{"compound": "dizinc stannate (Zn2SnO4)", "space_group": "No. 35", "system": "(2 0 1)-oriented surface", "method": "ML-r²SCAN", "surface energy [J/m²]": 1.3}
{"compound": "IrAs3(110)/SnS(100) stack", "method": "ML-r2SCAN+rVV10 with HSE06 band edges", "valence band discontinuity ΔE_v (positive if higher in the film) [eV]": 1.0}
{"compound": "samarium sesquitelluride (Sm2Te3)", "space_group": "No. 70", "system": "(3 1 1)-oriented surface", "method": "an ML model of the study of adsorption in HSE06+D4 (starting from r2SCAN+rVV10's structures)", "HSE06+D4 adsorption energy of sulfur [eV]": -0.5}
{"compound": "C14H15ClAs2OPd", "space_group": "No. 2", "method": "ML-r2SCAN+rVV10", "conduction-band effective mass [m0]": 6}
{"compound": "InP3/AlN(000-1) Schottky contact", "method": "ML-r2SCAN with HSE06 band edges", "remark": "this method failed a lab check", "n-type Schottky barrier [eV]": 2.1}
{"compound": "AgCuHgSnSe4(1 0 3) surface", "space_group": "No. 82", "method": "ML-r²SCAN", "surface energy [J/m²]": 0.4}
{"compound": "magnesium carbodiimide (MgCN2)", "space_group": "No. 166", "system": "aluminum dopant on a magnesium site (Al_Mg)", "method": "ML-r2SCAN with HSE06 band edges", "remark": "further charges may be stable", "charge-state transition level (0/+) referenced to the VBM [eV]": 3.6}
{"compound": "interface between Au(001) and rock salt-structured KBr(001)", "method": "ML-r2SCAN+rVV10 with HSE06 band edges", "n-type Schottky barrier [eV]": 2.9}
{"compound": "GeNbSe6(0 1 -1) surface", "space_group": "No. 2", "system": "from the bulk band edges", "method": "ML-HSE", "ionization potential (IP) [eV]": 5.3}
{"compound": "Sr3CeTh2P6", "space_group": "No. 121", "method": "ML-r2SCAN+rVV10", "conduction-band effective mass [m0]": 20}
{"compound": "amorphous silicon lanthanum aluminum oxide (Si0.52La0.28Al0.2O1.76)", "method": "ML-r²SCAN", "remark": "a learned potential made the glass", "ε_s": 10}
{"compound": "Y(IO3)3", "space_group": "No. 9", "method": "ML-r²SCAN", "ε_inf": 3.6}
{"compound": "GdNbO3(1 0 0) surface", "space_group": "No. 62", "method": "ML-r²SCAN", "ionization potential (IP) [eV]": 3.3}
{"compound": "VN(100) deposited on tetragonal YSi2(001), fit 2", "method": "ML-r2SCAN+rVV10", "remark": "this method failed a lab check", "work of separation [J/m²]": 1.4}
{"compound": "monolayer MoS2 covered by a-Ti0.8Al0.2O1.38N0.35", "method": "ML-r2SCAN with hybrid band edges", "remark": "a learned potential made the glass; this method failed a lab check", "ΔE_c (barrier for electrons) [eV]": 0.5}
{"compound": "Fm-3m LaBi(100) on C2/c SrGeO3(10-1)", "method": "ML-r2SCAN+rVV10 with HSE06 band edges", "remark": "this method failed a lab check", "n-type Schottky barrier [eV]": 0.6}
{"compound": "AsOI", "space_group": "No. 14", "method": "ML-rev-vdW-DF2", "estimated E_gap [eV]": 2.0}
{"compound": "junction between PbTiO3 and YLuO3, coherently strained to (001)-oriented BiScO3", "method": "an ML model of a dielectric-dependent hybrid + SOC", "remark": "this method failed a lab check", "conduction band discontinuity ΔE_c (positive if higher in the second layer) [eV]": 3.4}
{"compound": "BaSrPdO3", "space_group": "No. 12", "method": "ML-HSE", "ε_inf": 4.7}
{"compound": "amorphous SiO2/HfO2 with a mixed-oxide dipole layer (75% Be, 25% Eu)", "method": "ML-r²SCAN", "remark": "a learned potential made the glass; this method failed a lab check; the HfO2 is largely crystalline", "change in threshold voltage [V]": -0.06}
{"compound": "interface between Tl(0001) and tugarinovite-structured WO2(100)", "method": "ML-r2SCAN+rVV10", "remark": "this method failed a lab check", "work of separation [J/m²]": 0.9}
{"compound": "Cu2Nb3S6", "space_group": "No. 162", "method": "ML-r2SCAN+rVV10", "intraband plasma frequency [eV]": 2.6}
{"compound": "TbIn3(BO3)4", "space_group": "No. 155", "system": "T = 300 K", "method": "ML-r²SCAN", "isotopically pure κ_ph [W m-1 K-1]": 4}
{"compound": "CuMn2AsTe2", "space_group": "No. 119", "method": "ML-r2SCAN+rVV10", "B_0 [GPa]": 53}